TiCdAs₂ — ML-estimated bandgap: 0.91 electron volts
ZnGa₄Sb₄O — ML-estimated bandgap: 1.48 electron volts
SmNiIn₄ — ML-estimated room-temperature resistivity: 33.7 μΩ-cm
Cl2Fe2O4Ca0.24Sr2.76 — ML-estimated bandgap: 2.87 electron volts
Cu₂HgSnS₀.₂Se₃.₈ — ML-estimated ion-clamped dielectric constant: 8.5
RbPd₁₃ — ML-estimated elastic constant C11: 211 GPa
Y₀.₁Al₀.₉N — ML-estimated static relative permittivity: 17.6
Ca₂MgW₀.₁Mo₀.₉O₆ — ML-estimated bandgap: 2.95 electron volts
Rb₂PtBr₆ — ML-estimated second-order elastic constant C44: 8.3 GPa
H4AgP2CSCl — ML-estimated bandgap: 4.01 electron volts
Fm-3m Na6S2BrO8F — ML-estimated unit-cell parameter a: 10.31 ångströms
Sr2P4(TeO6)3 (C2/c) — ML-estimated bandgap: 4.09 electron volts